{"formula": "orthorhombic InMn2F11", "sg": "#31", "xc": "ML-HSE", "predicted band-gap energy [eV]": 4.07}
{"formula": "monoclinic KRh(SO4)2", "sg": "#12", "xc": "ML-HSE", "predicted band-gap energy [eV]": 3.48}
{"formula": "tetragonal MnIr4Ru2Au", "sg": "#123", "xc": "ML-HSE", "predicted band-gap energy [eV]": 0.00}
{"formula": "monoclinic Si2Ag3Ge4Bi3Se18", "sg": "#9", "xc": "ML-HSE", "predicted band-gap energy [eV]": 1.83}
{"formula": "melilite-type Ca2Al2GeO7", "xc": "ML-HSE", "predicted band-gap energy [eV]": 5.74}
{"formula": "tetragonal Cd2Zn3Se5", "sg": "#119", "xc": "ML-HSE", "predicted band-gap energy [eV]": 1.91}
{"formula": "PbIn2O4", "sg": "Pnma", "xc": "ML-HSE", "predicted band-gap energy [eV]": 3.11}
{"formula": "cubic Cs3VS4", "sg": "#217", "xc": "ML-DD-RSH-CAM with spin-orbit coupling", "predicted band-gap energy [eV]": 4.05}
{"formula": "monoclinic Hg(PF6)I", "sg": "#12", "xc": "ML-HSE", "predicted band-gap energy [eV]": 2.88}
{"formula": "GaCrCoO6", "sg": "P42nm", "xc": "ML-HSE", "predicted band-gap energy [eV]": 1.15}
{"formula": "monoclinic NiMg2InTe4O16", "sg": "#13", "xc": "ML-HSE", "predicted band-gap energy [eV]": 1.46}
{"formula": "tetragonal Rb10Se4S", "sg": "#87", "xc": "ML-HSE", "predicted band-gap energy [eV]": 2.72}
{"formula": "monoclinic Pd3TiNb4O12Cl4", "sg": "#8", "xc": "ML-HSE", "predicted band-gap energy [eV]": 1.75}
{"formula": "orthorhombic TiWB4", "sg": "#65", "xc": "ML-HSE", "predicted band-gap energy [eV]": 0.00}
{"formula": "triclinic Ce2Hf3Th3O16", "sg": "#1", "xc": "ML-HSE", "predicted band-gap energy [eV]": 3.55}
{"formula": "LiAg2VS4", "sg": "I-42m", "xc": "ML-evGW0", "predicted band-gap energy [eV]": 1.63}
{"formula": "Sn2TeS", "sg": "Pnna", "xc": "ML-HSE", "predicted band-gap energy [eV]": 0.73}
{"formula": "tetragonal Sr2PdZn4Mn3", "sg": "#115", "xc": "ML-HSE", "predicted band-gap energy [eV]": 0.00}
{"formula": "tetragonal Ga4GeSb2S", "sg": "#82", "xc": "ML-HSE", "predicted band-gap energy [eV]": 0.90}
{"formula": "tetragonal CaNb15N16", "sg": "#124", "xc": "ML-HSE", "predicted band-gap energy [eV]": 0.00}
{"formula": "orthorhombic Ba2GeTe4", "sg": "#40", "xc": "ML-HSE", "predicted band-gap energy [eV]": 1.39}
{"formula": "monoclinic Na6FeSn3Se7", "sg": "#12", "xc": "ML-HSE", "predicted band-gap energy [eV]": 1.60}
{"formula": "orthorhombic Zn3(CN2)2(OH)F", "sg": "#44", "xc": "ML-HSE", "predicted band-gap energy [eV]": 4.39}
{"formula": "monoclinic C7H6CdN4S2", "sg": "#14", "xc": "ML-HSE", "predicted band-gap energy [eV]": 4.01}
{"formula": "monoclinic Ca9Sc2O12", "sg": "#12", "xc": "ML-HSE", "predicted band-gap energy [eV]": 5.36}
{"formula": "orthorhombic Y6Sb3AsP2", "sg": "#20", "xc": "ML-HSE", "predicted band-gap energy [eV]": 0.00}
{"formula": "orthorhombic Mg2CdSe3", "sg": "#36", "xc": "ML-DD-RSH-CAM with spin-orbit coupling", "predicted band-gap energy [eV]": 3.67}
{"formula": "orthorhombic Sr4SbSe2", "sg": "#63", "xc": "ML-HSE", "predicted band-gap energy [eV]": 0.00}
{"formula": "cubic KSbO3 (potassium metaantimonate)", "sg": "#221", "xc": "ML-DD-RSH-CAM with spin-orbit coupling", "predicted band-gap energy [eV]": 2.93}
{"formula": "orthorhombic Al3InAs4S16", "sg": "#73", "xc": "ML-HSE", "predicted band-gap energy [eV]": 2.58}
{"formula": "Ca2B5O9Br", "sg": "Pnn2", "xc": "ML-HSE", "predicted band-gap energy [eV]": 6.95}
{"formula": "RhIrSb2Se2", "sg": "P21", "xc": "ML-HSE", "predicted band-gap energy [eV]": 1.34}